Calculated results with some random noise added

Al2O3 in C2/m, Cl_O bound to a nearest-neighbour O vacancy in charge state +1, θ-phase; approximate r2SCAN (remark: At the highest saddle the closed shell isn't the lowest electronic state); migration enthalpy (along [0 1 0]): 4.75 eV
monoclinic ZrO2 in P21/c, complex of C at an O site and Si substituting for Zr; approximate HSE06; energy released by the reaction C_O(+2) + Si_Zr(0) → C_O–Si_Zr(+2): 3.17 eV
h-BN, C at a B site beside Al replacing a B atom; approximate HSE06; binding energy associated with Al_B(0) + C_B(+1) → Al_B–C_B(+1): 0.04 eV
silicon, first-neighbour pair formed by one Zn atom in place of a host Si atom and interstitial O; approximate HSE06; binding energy with the Fermi level at mid-gap: 0.76 eV
β-Ga2O3 in C2/m, complex of a Mg atom occupying a Ga site and N in place of one O atom; approximate HSE06; thermodynamic charge transition level (0/-1) from the valence band: 1.97 eV
bixbyite In2O3, Ge_In-H_i complex; approximate HSE06; binding energy (Fermi level at the conduction band's bottom): -0.4 eV
hafnon, HfSiO4, La-on-Hf substitution directly beside one Ti atom in place of a host Hf atom; approximate HSE06; binding energy of the pair in charge state -1: 0.21 eV
polar orthorhombic HfO2 in Pca21, substitutional C on the O site and Mg at a site normally held by Hf side by side; approximate HSE06 (remark: the host may rearrange around C_O(+4)); fixed-charge binding energy for C_O(+4) + Mg_Hf(-2) → C_O–Mg_Hf(+2): 3.3 eV
NiSi2 in Fm-3m, O in interstitial configuration, fluorite-type; approximate r2SCAN; migration energy (in all three dimensions): 0.96 eV
C in Fd-3m, substitutional S on the C site and the H_i defect side by side; approximate HSE06; binding energy of the 0 complex: 3.04 eV
sinoite (Si2N2O), complex of a N_O substitution and substitutional nitrogen on the oxygen sublattice; approximate HSE06; binding energy (positive if they attract) (Fermi level at mid-gap): -0.83 eV
zinc-blende GaAs, N_As-Se_As pair; approximate HSE06 (remark: the host may rearrange around N_As–Se_As(-1)); transition level for +1/-1 relative to the VBM: 1.42 eV
Si3N4 in P63/m, S_N–V_N complex carrying total charge +2, β-phase; approximate r2SCAN; migration barrier (in all three dimensions): 5.16 eV
cubic Y2O3 in Ia-3, Zr_Y-H_i pair; approximate HSE06; transition level for 0/-1 relative to the VBM: 5.48 eV
YOF, -2 state of Zr_Y with a neighbouring V_Y, rhombohedral; approximate r2SCAN (remark: In r2SCAN the search met a form with two or more host atoms on other elements' sites, 3.0 eV under the path's top); hopping barrier for long-range diffusion (within the (0 0 1) plane): 3.37 eV
quartz (SiO2) in P3221, nearest-neighbor pair of an O interstitial and a H_i interstitial; approximate HSE06; 0/-1 ionization level above the VBM: 2.62 eV